Compound, Space group, Case, Functional, Remark, Transition level above valence band (+1/0) [eV]
Ca2Bi2Se5, P-3m1, La on Ca's site, ML-r2SCAN+rVV10 with HSE06 band edges, further charges may be stable, 1.4
tetragonal Sr₂GaSbO₆, "I4/m, tetragonal", vanadium-on-strontium substitution, ML-hybrid DFT (HSE06), further charges may be stable, 2.4
Ca2GaSbO6, I4/m, N on O's site, ML-hybrid DFT (HSE06), further charges may be stable, 1.4
triclinic Rb₃GePSe₇, "P1̄, triclinic", chlorine-on-selenium substitution, ML-hybrid DFT (HSE06), further charges may be stable, 1.2
triclinic CaGeO₃ (calcium metagermanate), "P1̄, triclinic", lanthanum-on-calcium substitution, ML-hybrid DFT (HSE06), further charges may be stable, 4.9
triclinic C₁₀H₄ClMnO₄S, "P1̄, triclinic", hydrogen on the chlorine site, ML-hybrid DFT (HSE06), further charges may be stable, 0.6
C4H8N2O5, Pnma, O vacancy, ML-r2SCAN with HSE06 band edges, further charges may be stable, 1.4
monoclinic YScSe₃, "C2/m, monoclinic", zirconium-on-yttrium substitution, ML-hybrid DFT (HSE06), further charges may be stable, 1.3